Estimates from a network trained on simulations for materials that may not exist.

With ML-r2SCAN+rVV10, we obtain for Bi1 Ni2 Te2 (No. 194) a sunlight absorbed by an opaque piece of 39.8 %.

Calculations on C8Si (Fmmm) with ML-r²SCAN yield a sunlight absorbed by an opaque piece of 64.9 %.

With ML-r²SCAN, we obtain for Cu6 Ni12 Si1 Zn3 (No. 166) a sunlight absorbed by an opaque piece of 33.7 %.

Calculations on Ca2La5Si5Pb3 (F-43m) with ML-r²SCAN yield a sunlight absorbed by an opaque piece of 51.5 %.

Calculations on Ag5 Al2 Sr1 (No. 122) with ML-r²SCAN yield a sunlight absorbed by an opaque piece of 25.1 %.

Calculations on P1 Pd2 Ti1 (No. 141) with ML-r²SCAN yield a sunlight absorbed by an opaque piece of 44.0 %.

Calculations on Ge3 Nb1 Rh4 Y2 (No. 115) with ML-r²SCAN yield a sunlight absorbed by an opaque piece of 47.7 %.

With ML-r²SCAN, we obtain for Ga1 Pd4 Zn2 Zr1 (No. 123) a sunlight absorbed by an opaque piece of 42.1 %.

Calculations on Ca3SbGe4 (Cmmm) with ML-r2SCAN+rVV10 yield a sunlight absorbed by an opaque piece of 43.2 %.

With ML-r²SCAN, we obtain for Ca2 In3 Mg1 Rh2 (No. 8) a sunlight absorbed by an opaque piece of 38.4 %.

With ML-r²SCAN, we obtain for Co1 Cu2 Ni2 Rh1 (No. 123) a sunlight absorbed by an opaque piece of 28.6 %.

With ML-r²SCAN, we obtain for B1 Ca2 Ge2 Sc2 (No. 12) a sunlight absorbed by an opaque piece of 56.5 %.

Calculations on Ru4 Sn1 Ti3 (No. 47) with ML-r²SCAN yield a sunlight absorbed by an opaque piece of 44.1 %.

Calculations on Fe10 Mn2 Si5 Ti3 (No. 8) with ML-r²SCAN yield a sunlight absorbed by an opaque piece of 46.5 %.

Calculations on Ta3Nb9Fe2Rh3 (P4/mmm) with ML-r²SCAN yield a sunlight absorbed by an opaque piece of 33.1 %.

Calculations on Al1 Co3 Tm2 (No. 194) with ML-r²SCAN yield a sunlight absorbed by an opaque piece of 39.4 %.